Values estimated by a neural network for materials that may not exist.

At the ML-HSE06 level, N incorporated on the Se sublattice in CoSnSe (P2_1/c) (remark: further charges may be stable) shows a (0/-) thermodynamic transition level above the valence band edge of 0.19 eV.
At the ML-r²SCAN with HSE06 band edges level, a vacancy on the Li sublattice in Li2MnSiS4 (Pna2_1) (remark: further charges may be stable) shows a (0/-) thermodynamic transition level above the valence band edge of 1.04 eV.
According to ML-r²SCAN with HSE06 band edges, Zr vacancy in Gd2ZrO5 (Cmcm) (remark: further charges may be stable) has a (0/-) thermodynamic transition level above the valence band edge of 1.60 eV.
At the ML-r²SCAN with HSE06 band edges level, interstitial As in ordered GaAs0.5P0.5 (R3m) (remark: further charges may be stable) shows a (0/-) thermodynamic transition level above the valence band edge of 0.99 eV.